compound, functional, remark, barrier height Φ_Bn [eV]
ZnSe(001) with a VP overlayer, ML-r2SCAN with HSE06 band edges, this method failed a lab check, 1.22
ZnSe(001) with a NbAl3 overlayer, ML-r2SCAN with HSE06 band edges, this method failed a lab check, 0.67
InGaAs2(001) with a PtIn2 overlayer, ML-r2SCAN with HSE06 band edges, this method failed a lab check, 0.05
Ga2AsP(001) with a Mg2Er overlayer, ML-r2SCAN with HSE06 band edges, this method failed a lab check; 4f levels left out, 0.74
CdS(000-1) with a La4Rh3 overlayer, ML-r2SCAN with HSE06 band edges, this method failed a lab check, -0.15
Zr2Rh on AlGaSb2(110), ML-r2SCAN with HSE06 band edges, this method failed a lab check, 0.33
GdB2 on diamond(111), ML-r2SCAN with HSE06 band edges, this method failed a lab check; 4f levels left out, 4.15
Mo3P on 6H-SiC(0001), ML-r2SCAN with HSE06 band edges, this method failed a lab check, 0.84
BeTe(001) with a VN overlayer, ML-r2SCAN with HSE06 band edges, this method failed a lab check, 2.22
RhIn on diamond(111), ML-r2SCAN with HSE06 band edges, this method failed a lab check, 4.17
AlN(0001) with a Ho overlayer, ML-r2SCAN with HSE06 band edges, this method failed a lab check; 4f levels left out, 2.06
InAlAs2(001) with a Pt3Zn overlayer, ML-r2SCAN with HSE06 band edges, this method failed a lab check, 0.64